| Crystal | Space group | Method | CBM effective mass [mₑ] |
|---|---|---|---|
| CaSnF6 | P4_2/mcm | ML-DFT-r2SCAN | 0.74 |
| ordered BaTiSi1.5Ge1.5O9 | P-62m | ML-DFT-r2SCAN | 5.6 |
| Y8CoAl7W8O48 | P1 | ML-r²SCAN+rVV10 | 5.8 |
| SrNbO2N | Ama2 | ML-DFT-r2SCAN | 0.53 |
| ordered CaHf0.75Ti0.25O3 | I4mm | ML-r²SCAN+rVV10 | 2.9 |
| Rb5Cl2F3 | C2/m | ML-r²SCAN+rVV10 | 0.49 |
| K7La7Te15Se2 | P-6m2 | ML-r²SCAN+rVV10 | 0.42 |
| Zn4Sb2Te3 | P-4 | ML-r²SCAN+rVV10 | 0.228 |
| K4Sc3BiSe8 | R-3m | ML-r²SCAN+rVV10 | 1.05 |
| LiAlCr2V2O8 | P-42m | ML-r²SCAN+U | 5.7 |
| ordered Sr0.5Ca0.5La2Mg2O6 | P2_1 | ML-DFT-r2SCAN | 1.48 |
| KCrP2O4S3 | C2 | ML-r²SCAN+rVV10 | 6.4 |